Estimated by a model fitted to DFT

Formula; Theory; Remark; Work per unit area to separate the interface into two free surfaces [J m-2]
Rh (111) [Fm-3m]/AlAs (111)B [F-43m] interface; estimated r2SCAN+rVV10; this method failed a lab check: work of separation; 3.22
Fm-3m BaF2(110) on Pm-3m K3OI(110); estimated r2SCAN+rVV10; -; 0.54
ZrSiS (001) [P4/nmm]/Au (111) [Fm-3m] interface; estimated r2SCAN+rVV10; -; 0.81
Au (111) [Fm-3m]/CoGe2 (201) [Cmce] interface; estimated r2SCAN+rVV10; -; 2.02
Ti9Se2 (010) [Pbam]/YN (100) [Fm-3m] interface; estimated r2SCAN+rVV10; this method failed a lab check: work of separation; 1.89
Cu (100) [Fm-3m]/CoPt (100) [P4/mmm] interface; estimated r2SCAN+rVV10; -; 3.46
SiTe2 (10-10) [P-3m1]/Zr2InN (10-10) [P6_3/mmc] interface; estimated r2SCAN+rVV10; -; 1.39
ScS (100) [Fm-3m]/LaMg3 (110) [Fm-3m] interface; estimated r2SCAN+rVV10; -; 1
CaGa2As2 (10-14) [R-3m]/InBO3 (10-14) [R-3c] interface; estimated r2SCAN+rVV10; -; 1.29
Cd (0001) [P6_3/mmc]/YSi2 (10-10) [P6/mmm] interface; estimated r2SCAN+rVV10; -; 0.97
C (111) [Fd-3m]/BaMg2As2 (0001) [P-3m1] interface; estimated r2SCAN+rVV10; -; 1.9
CuAu (110) [P4/mmm]/PbClF (001) [P4/nmm] interface; estimated r2SCAN+rVV10; this method failed a lab check: work of separation; 0.54